Surrogate-model predictions

With surrogate r2SCAN+rVV10, we obtain for the monoclinic Nb2Se3 (10-1)/tetragonal bismuth oxyselenide (103) interface (remark: this method failed a lab check: work of separation) a work of separation of 0.54 J/m2.
Calculations on the hexagonal Pt2B (0001)/D88 pentatitanium trisilicide (0001) interface with surrogate r2SCAN+rVV10 yield a work of separation of 3.76 J/m2.
With surrogate r2SCAN+rVV10, we obtain for Fdd2 Y3Ge5(010) on Cmcm InVO4(010) (remark: this method failed a lab check: work of separation) a work of separation of 2.29 J/m2.
Calculations on the tetragonal V8N (110)/cubic aluminum arsenide (110) interface with surrogate r2SCAN+rVV10 (remark: this method failed a lab check: work of separation) yield a work of separation of 2.65 J/m2.